Estimated by a model fitted to DFT

Task: estimate the ML-estimated r²SCAN+rVV10 result for cubic LaH$_2$(111) on a rhombohedral NiS(02-21) substrate.
Answer: work of separation 2.5 J/m²

Task: estimate the ML-estimated r²SCAN+rVV10 result for tetragonal VNi$_3$(112) on a L10 NbIr(101) substrate.
Answer: work of separation 5 J/m²

Q: What does ML-estimated r²SCAN+rVV10 give for trigonal Ag$_2$F(01-11) on a hexagonal WC(10-10) substrate?
A: The work of separation is 1.6 J/m².

Q: What does ML-estimated r²SCAN+rVV10 give for cubic TaN(100) on a cubic ScPtSb(110) substrate (remark: this method failed a lab check: work of separation)?
A: The work of separation is 1.9 J/m².

Task: estimate the ML-estimated r²SCAN+rVV10 result for Pnma Pt3Ge2(100) on P21/m HfSe3(001) (remark: this method failed a lab check: work of separation).
Answer: work of separation 1.3 J/m²

Q: What does ML-estimated r²SCAN+rVV10 give for chalcopyrite AgInTe$_2$(001) on a tetragonal SnO$_2$(110) substrate?
A: The work of separation is 1.1 J/m².

Q: What does ML-estimated r²SCAN+rVV10 give for tetragonal NbP(103) on a trigonal Ac$_2$O$_3$(01-11) substrate (remark: this method failed a lab check: work of separation)?
A: The work of separation is 1.2 J/m².

Task: estimate the ML-estimated r²SCAN+rVV10 result for PbFCl-type NdOCl(001) on a rhombohedral SmSI(0001) substrate.
Answer: work of separation 0.2 J/m²

Task: estimate the ML-estimated r²SCAN+rVV10 result for hexagonal Ta$_2$AlC(0001) on a cubic MgPd(111) substrate.
Answer: work of separation 3.8 J/m²

Task: estimate the ML-estimated r²SCAN+rVV10 result for Fm-3m Al(110) on R-3m KSmS2(10-14) (remark: this method failed a lab check: work of separation).
Answer: work of separation 0.8 J/m²

Task: estimate the ML-estimated r²SCAN+rVV10 result for Fm-3m Fe3Si(100) on Cmcm TiSi2(021).
Answer: work of separation 4.1 J/m²

Task: estimate the ML-estimated r²SCAN+rVV10 result for tetragonal CoPt(100) on a cubic ZnSe(110) substrate (remark: this method failed a lab check: work of separation).
Answer: work of separation 1.5 J/m²

Task: estimate the ML-estimated r²SCAN+rVV10 result for cubic HfRu(111) on a cubic ZrN(100) substrate.
Answer: work of separation 3.1 J/m²

Q: What does ML-estimated r²SCAN+rVV10 give for cubic LuPd(110) on a MAX-phase Ti$_2$GaN(10-11) substrate?
A: The work of separation is 2.4 J/m².

Q: What does ML-estimated r²SCAN+rVV10 give for NaTl-type LiGa(110) on a cubic BaZrO$_3$(110) substrate (remark: this method failed a lab check: work of separation)?
A: The work of separation is 1.4 J/m².

Task: estimate the ML-estimated r²SCAN+rVV10 result for cubic CdF$_2$(111) on a rhombohedral RbDyS$_2$(11-20) substrate.
Answer: work of separation 1.1 J/m²

Q: What does ML-estimated r²SCAN+rVV10 give for tetragonal FeNi(100) on a tetragonal CoPt(001) substrate?
A: The work of separation is 4.8 J/m².

Task: estimate the ML-estimated r²SCAN+rVV10 result for hexagonal WC(11-20) on an orthorhombic Ag$_2$SO$_4$(001) substrate (remark: this method failed a lab check: work of separation).
Answer: work of separation 2.2 J/m²

Task: estimate the ML-estimated r²SCAN+rVV10 result for orthorhombic ZrTe$_5$(010) on a cubic Ir(111) substrate.
Answer: work of separation 1.3 J/m²

Task: estimate the ML-estimated r²SCAN+rVV10 result for cubic YMg(110) on a cubic HfRu(100) substrate.
Answer: work of separation 4.5 J/m²

Q: What does ML-estimated r²SCAN+rVV10 give for monoclinic Y$_2$Si$_2$O$_7$(010) on an orthorhombic CaSO$_4$(001) substrate?
A: The work of separation is 0.7 J/m².

Q: What does ML-estimated r²SCAN+rVV10 give for orthorhombic Cu$_2$SnTe$_3$(010) on a tetragonal AlInAs$_2$(100) [zincblende (110)] substrate (remark: this method failed a lab check: work of separation)?
A: The work of separation is 1.2 J/m².

Q: What does ML-estimated r²SCAN+rVV10 give for V(110) on B-ended ReB2(0001) (rhenium diboride structure) (remark: this method has passed no lab check, and failed one on pairs that react)?
A: The work of separation is 5.4 J/m².

Task: estimate the ML-estimated r²SCAN+rVV10 result for tetragonal SrNb$_4$O$_6$(001) on a half-Heusler ZrCoBi(100) substrate (remark: this method failed a lab check: work of separation).
Answer: work of separation 1.6 J/m²

Task: estimate the ML-estimated r²SCAN+rVV10 result for P42/n Zr3Si(100) on Cmcm ZrGe2(010).
Answer: work of separation 3.5 J/m²

Task: estimate the ML-estimated r²SCAN+rVV10 result for body-centered tetragonal In(101) on a rhombohedral Fe$_2$O$_3$(0001) substrate (remark: this method failed a lab check: work of separation).
Answer: work of separation 1.4 J/m²

Task: estimate the ML-estimated r²SCAN+rVV10 result for P63/mmc La(0001) on P63/mmc Na3P(0001) (remark: this method failed a lab check: work of separation).
Answer: work of separation 0.9 J/m²

Q: What does ML-estimated r²SCAN+rVV10 give for fcc Ac(111) on a monoclinic Ta$_6$S(10-1) substrate?
A: The work of separation is 2.5 J/m².

Q: What does ML-estimated r²SCAN+rVV10 give for cubic LiZn(111) on a TiO$_2$(101) [I4$_1$/amd] substrate (remark: this method failed a lab check: work of separation)?
A: The work of separation is 1.2 J/m².

Q: What does ML-estimated r²SCAN+rVV10 give for cubic ThN(111) on a hcp Er(10-10) substrate?
A: The work of separation is 3.1 J/m².

Q: What does ML-estimated r²SCAN+rVV10 give for tetragonal GeO$_2$(110) on an orthorhombic InOF(101) substrate?
A: The work of separation is 1.3 J/m².

Task: estimate the ML-estimated r²SCAN+rVV10 result for bcc Na(100) on a tetragonal NbP(001) substrate.
Answer: work of separation 1.3 J/m²